Rough figures, taken from calculations and perturbed at random

Calculations on carbon on the oxygen site next to an extra, interstitial fluorine atom in baddeleyite-type HfO2 with approximate HSE06 (remark: C_O–F_i(+4) can rearrange into a lower defect; C_O–F_i can rearrange into a lower defect; F_i can rearrange into a lower defect) yield a binding energy for C_O(+5) + F_i(-1) → C_O–F_i(+4) of 2.58 eV.